# Surrogate-model predictions for real and hypothetical materials (not calculations)

ML-HSE06 hybrid DFT run on Cs4Cu6O5 in P63/m, (0001) surface, from the bulk band edges finished: ionization energy = 3.29 eV
ML-HSE06 hybrid DFT run on monoclinic CuMo(PO4)2 in P21/m, monoclinic, (011) face, from the bulk band edges finished: ionization energy = 8.22 eV
ML-HSE06 hybrid DFT run on monoclinic Cd2Sn2SbAs3 in C2, monoclinic, (30-1) face, from the bulk band edges finished: ionization energy = 4.98 eV
ML-HSE06 hybrid DFT run on monoclinic Cs3GaP2 in P21/c, monoclinic, (001) face, from the bulk band edges finished: ionization energy = 2.32 eV
ML-r2SCAN meta-GGA run on ScGa3P4 in P-43m, (210) surface, from the bulk band edges finished: ionization energy = 5.20 eV
ML-r²SCAN+U run on Mg2P2O7 in C2/m, (110) surface, from the bulk band edges finished: ionization energy = 7.80 eV
ML-HSE06 hybrid DFT run on SrFeF5 in Immm, (001) surface, from the bulk band edges finished: ionization energy = 9.91 eV
ML-HSE06 hybrid DFT run on orthorhombic LaCa2NbN4 in Pmn21, orthorhombic, (010) face, from the bulk band edges finished: ionization energy = 3.66 eV
ML-HSE06 hybrid DFT run on hexagonal Bi2Si3O9 in P63/m, hexagonal, (10-10) face, from the bulk band edges finished: ionization energy = 7.44 eV
ML-r2SCAN meta-GGA run on Sc2O3 in P31c, (11-20) surface, from the bulk band edges finished: ionization energy = 5.61 eV
ML-r2SCAN meta-GGA run on CaLa7Bi7TeO32 in P1, (112) surface, from the bulk band edges finished: ionization energy = 6.15 eV
ML-HSE06 hybrid DFT run on Li4Mg3Si2N6 in C2/m, (110) surface, from the bulk band edges finished: ionization energy = 4.08 eV